This document contains no calculations or measurements, only machine-learned estimates of what each named method would give. Some random noise has been added.

If you need the segregation energy (best interface site versus semiconductor bulk, negative values favour pile-up) for the HfRh/Si(100) heterointerface hosting a single C interstitial (remark: an idealized interface), surrogate DFT (r2SCAN) gives about -3.3 eV.
We consider the F interstitial at the SiGe(100) face beneath a layer of alpha-FeSi2 (remark: an idealized interface), for which the surrogate DFT (r2SCAN) bulk-to-interface segregation energy is about -2.7 eV.
The value we adopt for the surrogate hybrid DFT (HSE06) complex binding energy for neutral pair from neutral constituents (isolated defects minus complex) of Al on Si's site next to Br on Ge's site in zinc-blende SiGe (F-43m, an ordered alloy) is about 2.2 eV.
The surrogate DFT (r2SCAN) value of the interfacial dopant segregation energy for substitutional As on the Si site at the boundary between Si(110) and a film of HfGe2 (remark: an idealized interface) is about -1.1 eV.
In this work, the impurity-modified work of separation for the interface between Ir(111) and monazite-type LaPO4(001) containing 7.6 atoms/nm² of O (remark: not checked against measurements) at the surrogate DFT (r2SCAN) level is about 0.5 J/m2.
Next is a single vanadium interstitial at the interface of Yb on Ge(110) (remark: an idealized interface), where surrogate DFT (r2SCAN) puts the dopant segregation energy at -2.6 eV.
Turning to a Ga_Si-W_Si pair in silicon, the surrogate hybrid DFT (HSE06) pairing energy (energy cost of separating the pair) for neutral pair from neutral constituents amounts to about 0.24 eV.
With the surrogate hybrid DFT (HSE06) functional, the pair dissociation energy (energy needed to split the neutral pair into isolated neutral defects) for the P_Mo substitutional defect in the first coordination shell of an added Nb atom on top of the layer in 1L-MoTe2 works out to 3.4 eV.
The predicted binding energy of the complex (energy released on pairing) for neutral defects for the Au(Si)-Be(Si) complex in zincblende Si0.5Ge0.5 (#216, an ordered alloy), using surrogate hybrid DFT (HSE06), is 0.6 eV.
The surrogate DFT (r2SCAN) result for the interface segregation energy (referenced to the dopant inside the semiconductor, negative if the best interface site attracts it) of the Ag interstitial at an interface site in the PtGe (MnP type)/Si(111) stack (remark: an idealized interface) is -1.41 eV.
The relaxed film-substrate work of separation obtained with surrogate r2SCAN+rVV10 for a film of Ca(111) on Ti-terminated 211 MAX-type Ti2AlC(0001) with 1.2e15 F atoms per square centimetre at the interface (remark: this method has passed no lab check, and failed one on pairs that react) is 1.1 J/m2.
If you need the separation energy per unit area (after relaxation, impurity kept on the side that minimizes the energy) for Pd(111) on ZrO2(110) (polar orthorhombic hafnia type) with 0.45 ML of Zr trapped beneath the film (remark: not checked against measurements), surrogate DFT (r2SCAN) gives 1.94 J/m2.
The surrogate DFT (r2SCAN) result for the solute segregation energy (energy with the dopant at its preferred interface site less that with it in the semiconductor) of Nb at an interstitial site at the Ni2Ge/Si(110) interface (remark: an idealized interface) is about -2.4 eV.
When interstitial Cl at the interface that Ge(100) forms with ZrSi2 (C49) (remark: an idealized interface) is treated with surrogate DFT (r2SCAN), the dopant segregation energy is -2.85 eV.
Within the surrogate hybrid DFT (HSE06) approximation, the complex binding energy (positive = bound) for neutral defects for Bi on O's site next to interstitial Ag in cubic Y2O3 (Ia-3) takes the value 3.6 eV.
